According to ML-r2SCAN+rVV10, orthorhombic FeSe2 (010) on top of monoclinic Al2O3 (100) has a shortest distance across the interface of 2.99 Å.
According to ML-r2SCAN+rVV10 with HSE06 band edges, F-43m AlP(100) on Imma SiB3(010), fit 4 has a band offset CBM(film) − CBM(substrate) of -0.03 eV.
According to ML-r2SCAN, LaSc2As3 in P-3m1 has an imaginary part of the dielectric constant due to interband transitions at 1.25 eV of 13.9.
According to ML-r2SCAN, Sn3TiO8 in Cmmm has a phonon free energy at 200 K of 63.0 meV per atom.
At the ML-r2SCAN level, BaRh2InGa in P4/nmm shows a mean sound velocity v_m of 2.12 km/s.
According to ML-r2SCAN, RbCd2F5 in Immm has a gap to the next-higher conduction band of 3.37 eV.
At the ML-r2SCAN+rVV10 level, BaZr2Te2 in P-3m1 shows a minimum plasma energy ħω_p of 1.40 eV.
At the ML-r2SCAN and r2SCAN+rVV10 level, KP2 in C2/m shows a refraction index of 2.40.
At the ML-r2SCAN, of the electrons alone, at long wavelengths level, P(AsO3)(O2) in Cc shows a refractive index anisotropy (Δn) of 0.048.
According to ML-r2SCAN, LaAlTeO6 in P312 has an abs(d_h) of 0.06 pC/N.
According to ML-HSE06+SOC, GaP0.375Sb0.625/Zn0.1875Mg0.8125S0.9375Te0.0625 on GaAs(001) has a predicted bandgap of the first layer of 0.96 eV.
At the ML-r2SCAN+SOC level, CsLaMgBr6 in P-31c shows a SOC-induced valence-band spin splitting of 0.00 meV.
According to ML-r2SCAN, Pb2MgInO6 in R3 has a sound velocity v_T (shear mode) of 2.58 km/s.
At the ML-r2SCAN level, Sr21Gd2O24 in C2/c shows a predicted V(∂E_g^dir/∂V) of -0.20 eV.
At the ML-r2SCAN+rVV10 level, Na2LiLaAt6 in Fm-3m shows an average volume per atom of 39.9 Å3/atom.
At the ML-r2SCAN level, CaPt2Al9 in P6/mmm shows an elastic constant C13 of 59 GPa.
At the ML-r2SCAN+rVV10 level, SrAl2S2Se2 in Cccm shows an elastic constant C11 of 98 GPa.
According to ML-r2SCAN, KRbHg2MoO4 in P1 has a predicted band gap including spin-orbit coupling of 1.54 eV.
According to ML-r2SCAN+rVV10, Y9MgBi7Sb2 in Immm has an imaginary part of the dielectric constant due to interband transitions at 3 eV of 14.0.
At the ML-r2SCAN+rVV10 level, melt-quenched amorphous B10C47N37Si6 (ρ = 2.898 g/cm³) (remark: a learned potential made the glass) shows an average bond length d_avg of 1.500 Å.
At the ML-r2SCAN+rVV10 level, rhombohedral BiAlO3 (11-20) on top of tetragonal XeIF7 (112) shows an interface dipole Δ of -0.40 eV.
According to ML-r2SCAN, Ba2Ag2Au in Amm2 has an elastic constant C13 of 24 GPa.
According to ML-r2SCAN, VNiIrGa in I-4m2 has an elastic constant C12 of 204 GPa.
At the ML-r2SCAN+U and HSE06 level, FeZrAsO6 in P312 shows a refractive index anisotropy (Δn) of 0.075.